Rough figures, taken from calculations and perturbed at random

crystal	space group	system	functional	remark	result
monoclinic ZrO2	-	first-neighbour pair formed by Sc on the Zr sublattice and a single F interstitial	approximate HSE06	Sc_Zr–F_i(0) can rearrange into a lower defect; the host may rearrange around Sc_Zr–F_i(0); Sc_Zr–F_i can rearrange into a lower defect	CBM-referenced depth of ε(0/-2) 3.42 eV
wurtzite AlN	P63mc	substitutional B on the Al site adjacent to O on the N sublattice	approximate HSE06	-	transition level above valence band (0/-1) 5.15 eV
β-Ga2O3	C2/m	Al on Ga's site next to interstitial O	approximate HSE06	-	+1/0 charge-state transition energy above the VBM 1.35 eV
HfZrO4	Pc	Sc at a site normally held by Hf with Mg on the Hf sublattice as its nearest neighbour, an ordered alloy	approximate HSE06	-	energy released by the reaction Mg_Hf(-2) + Sc_Hf(-1) → Mg_Hf–Sc_Hf(-3) -0.19 eV
wurtzite GaN	P63mc	complex of the F-on-N substitution and C on the Ga sublattice at nearest-neighbour separation	approximate HSE06	-	ε(+2/0) referenced to the valence band edge 2.76 eV
quartz-type GeO2	-	H interstitial	approximate HSE06	the host may rearrange around H_i(-1)	(+1/-1) level measured from the valence band maximum 4.43 eV
zinc-blende GaAs	F-43m	arsenic in place of one gallium atom next to tellurium in place of one arsenic atom	approximate HSE06	-	energy released by the reaction As_Ga(0) + Te_As(+1) + e⁻ → As_Ga–Te_As(0) 0.75 eV
rutile SnO2	P42/mnm	nearest-neighbor pair of Sb on the Sn site and substitutional Ga on the Sn sublattice	approximate HSE06	-	transition level above valence band (+2/+1) -0.25 eV
α-Al2O3	-	Fe in interstitial configuration carrying total charge +2	approximate r2SCAN	At the highest saddle the closed shell isn't the lowest electronic state; If the spin changes on the way, to 4 unpaired electrons, the barrier in r2SCAN could be as low as 3.06 eV; If the spin changes on the way, to 4 unpaired electrons, the barrier in HSE06 could be as low as 2.54 eV; If the spin changes on the way, to 2 unpaired electrons, the barrier in r2SCAN in the smaller cell could be as low as 3.61 eV	migration enthalpy (along [0 0 1]) 5.14 eV
silicon	-	complex of indium at a silicon site and an oxygen atom at an interstitial site	approximate HSE06	-	transition level above valence band (0/-1) 0.17 eV
zinc-blende SiGe	-	B_Ge substitutional defect in the first coordination shell of the B_Ge substitutional defect, an ordered alloy	approximate HSE06	-	energy lowering upon pairing, B_Ge(-1) + B_Ge(-1) → B_Ge–B_Ge(-2) -0.48 eV
cubic Y2O3	-	Si occupying one Y site and the O interstitial on neighbouring sites	approximate HSE06	-	association energy for Si_Y(+1) + O_i(-2) → Si_Y–O_i(-1) 1 eV
β-Si3N4	-	S_N–V_N pair in the +2 charge state	approximate r2SCAN	-	migration barrier (in all three dimensions) 5.19 eV
m-HfO2	-	complex of substitutional carbon on the oxygen sublattice and a calcium atom occupying a hafnium site	approximate HSE06	the host may rearrange around C_O–Ca_Hf(+1)	thermodynamic +2/+1 level above the valence band 2.75 eV
InGaZnO4	P2/m	single In vacancy and the H_i defect side by side, an ordered alloy	approximate HSE06	the host may rearrange around v_In–H_i(+1)	+1/-1 thermodynamic level (from VBM) 1.18 eV
rhombohedral LaAlO3	-	H interstitial as a nearest neighbour of Ca substituting for La	approximate HSE06	-	0/-2 charge-state transition energy above the VBM 4.67 eV